Machine-learning estimates for materials that may not exist (not simulated directly).

CaBa3IrO6 (R-3c); ML-r²SCAN; vibrational free energy F_vib at T = 50 K 48.3 meV per atom
V2O5 (Fdd2); ML-r²SCAN; vibrational free energy F_vib at T = 50 K 78.2 meV per atom
Sr2InRuO6 (P21/c); ML-r²SCAN; vibrational free energy F_vib at T = 50 K 56.7 meV per atom
Sr7Ti(BO3)6 (R-3); ML-r²SCAN; vibrational free energy F_vib at T = 50 K 86.4 meV per atom
AlAu3O6 (C2/m); ML-r²SCAN; vibrational free energy F_vib at T = 50 K 71.3 meV per atom
Cu2ZnSiTeS3 (Cm); ML-r²SCAN; vibrational free energy F_vib at T = 50 K 38.1 meV per atom
CaFeTi(PO4)3 (R3c); ML-r2SCAN+U; vibrational free energy F_vib at T = 50 K 90.5 meV per atom
GaCrTeO6 (P42nm); ML-r2SCAN+U; vibrational free energy F_vib at T = 50 K 78.7 meV per atom
Mn3GaAl2 (P4/mmm); ML-r²SCAN; vibrational free energy F_vib at T = 50 K 40.7 meV per atom
Mg12Ti7Cr2O35 (P-3c1); ML-r²SCAN; vibrational free energy F_vib at T = 50 K 73.7 meV per atom
Na2PdO2 (Immm); ML-r²SCAN; vibrational free energy F_vib at T = 50 K 53.5 meV per atom
MgHfIrP (F-43m); ML-r²SCAN; vibrational free energy F_vib at T = 50 K 34.7 meV per atom
Cs6OBr4 (P63/m); ML-r2SCAN+rVV10; vibrational free energy F_vib at T = 50 K 11.4 meV per atom
NaRb3IrO6 (R-3c); ML-r²SCAN; vibrational free energy F_vib at T = 50 K 49.0 meV per atom
CaKF5 (C2/c); ML-r²SCAN; vibrational free energy F_vib at T = 50 K 39.5 meV per atom
FSn3O5N4H (P-1); ML-r²SCAN; vibrational free energy F_vib at T = 50 K 95.8 meV per atom
Cu7Al3 (C2/m); ML-r²SCAN; vibrational free energy F_vib at T = 50 K 34.9 meV per atom
Sr2Zr7O16 (R-3); ML-r²SCAN; vibrational free energy F_vib at T = 50 K 65.4 meV per atom
K3Rb3CoS4 (Cm); ML-r2SCAN+rVV10; vibrational free energy F_vib at T = 50 K 23.9 meV per atom
Ag2BiGaTe4 (I-4); ML-r2SCAN+rVV10; vibrational free energy F_vib at T = 50 K 15.4 meV per atom
LuCuB3O7 (P21/c); ML-r²SCAN; vibrational free energy F_vib at T = 50 K 106.2 meV per atom
Ca2MnSnO6 (Fm-3m); ML-r2SCAN+U; vibrational free energy F_vib at T = 50 K 63.8 meV per atom
Mg31TiIrV15O72 (P3); ML-r²SCAN; vibrational free energy F_vib at T = 50 K 75.8 meV per atom
Li2Cu2Ag7I11 (I-4); ML-r2SCAN+rVV10; vibrational free energy F_vib at T = 50 K 15.1 meV per atom
YOCl (P4/nmm); ML-r²SCAN; vibrational free energy F_vib at T = 50 K 48.0 meV per atom
K2TiTe2Se (P-1); ML-r2SCAN+rVV10; vibrational free energy F_vib at T = 50 K 20.4 meV per atom
BaH48C26N4 (P-1); ML-r²SCAN; vibrational free energy F_vib at T = 50 K 208.4 meV per atom
MoO3 (P212121); ML-r²SCAN; vibrational free energy F_vib at T = 50 K 75.3 meV per atom
BaAu3In3 (Pmmn); ML-r²SCAN; vibrational free energy F_vib at T = 50 K 13.7 meV per atom
Hf2TiSi3 (Pnma); ML-r²SCAN; vibrational free energy F_vib at T = 50 K 46.5 meV per atom
KIn(TeO4)2 (P-4m2); ML-r²SCAN; vibrational free energy F_vib at T = 50 K 67.4 meV per atom
KZrSnPdF11 (C2/c); ML-r²SCAN; vibrational free energy F_vib at T = 50 K 48.5 meV per atom